Neural-network predictions

Fr2TeF8 (Imm2) / ML-r2SCAN shifted to the HSE06 gap / threshold energy for direct absorption of 1 per micrometer 5.82 eV
Sr2La2O5 (Pnma) / ML-r2SCAN shifted to the HSE06 gap / threshold energy for direct absorption of 1 per micrometer 4.91 eV
ScTiRh2Bi2 (P-1) / ML-r2SCAN shifted to the HSE06 gap / threshold energy for direct absorption of 1 per micrometer 1.07 eV
Y5Os2O12 (C2/m) / ML-r2SCAN shifted to the HSE06 gap / threshold energy for direct absorption of 1 per micrometer 1.63 eV
B2H6ICuN7 (P6_3/mmc) / ML-r2SCAN+rVV10 shifted to the HSE06 gap / threshold energy for direct absorption of 1 per micrometer 2.37 eV
Cs4PtSe (P4/mmm) / ML-r2SCAN shifted to the HSE06 gap + spin-orbit coupling / threshold energy for direct absorption of 1 per micrometer 2.16 eV
Sr2LaInTe4 (P2/m) / ML-r2SCAN+rVV10 shifted to the HSE06 gap / threshold energy for direct absorption of 1 per micrometer 1.58 eV
SrIrMoO6 (P3) / ML-r2SCAN shifted to the HSE06 gap / threshold energy for direct absorption of 1 per micrometer 1.66 eV
Ni2CoN3(PO4)6 (P1) / ML-r2SCAN+U shifted to the HSE06 gap / threshold energy for direct absorption of 1 per micrometer 2.30 eV
CsBa2MoF8 (P-1) / ML-r2SCAN+U shifted to the HSE06 gap / threshold energy for direct absorption of 1 per micrometer 6.02 eV
ordered SnSe1.5S0.5 (R-3m) / ML-r2SCAN+rVV10 shifted to the HSE06 gap / threshold energy for direct absorption of 1 per micrometer 1.87 eV
In25FeN2O43 (Pm-3) / ML-r2SCAN+U shifted to the HSE06 gap / threshold energy for direct absorption of 1 per micrometer 3.04 eV
Na2CdSiS4 (I-42m) / ML-r2SCAN shifted to the HSE06 gap / threshold energy for direct absorption of 1 per micrometer 4.01 eV
CeB12H12 (P31c) / ML-r2SCAN shifted to the HSE06 gap / threshold energy for direct absorption of 1 per micrometer 1.44 eV
TlNb3O6(SeO3)2 (P63) / ML-r2SCAN shifted to the HSE06 gap / threshold energy for direct absorption of 1 per micrometer 4.24 eV
AcFe3(GaO3)4 (R3) / ML-r2SCAN+U shifted to the HSE06 gap / threshold energy for direct absorption of 1 per micrometer 3.89 eV
ZnH2Mo2N7 (C2/c) / ML-r2SCAN shifted to the HSE06 gap / threshold energy for direct absorption of 1 per micrometer 1.79 eV
Ba3CdGe2O8 (P-3m1) / ML-r2SCAN shifted to the HSE06 gap / threshold energy for direct absorption of 1 per micrometer 5.20 eV
LaAl3(AsO3)4 (R32) / ML-r2SCAN shifted to the HSE06 gap / threshold energy for direct absorption of 1 per micrometer 5.41 eV
BaNa2SnTeS3 (Pc) / ML-r2SCAN+rVV10 shifted to the HSE06 gap / threshold energy for direct absorption of 1 per micrometer 3.04 eV
TlH2AsO4 (I-42d) / ML-r2SCAN shifted to the HSE06 gap / threshold energy for direct absorption of 1 per micrometer 5.47 eV
KNb3O8 (Cmcm) / ML-r2SCAN shifted to the HSE06 gap / threshold energy for direct absorption of 1 per micrometer 4.51 eV
Ba2Al3ZnSe2F13 (P1) / ML-r2SCAN shifted to the HSE06 gap / threshold energy for direct absorption of 1 per micrometer 3.17 eV
ZrBiAsO5 (P1) / ML-r2SCAN shifted to the HSE06 gap / threshold energy for direct absorption of 1 per micrometer 4.08 eV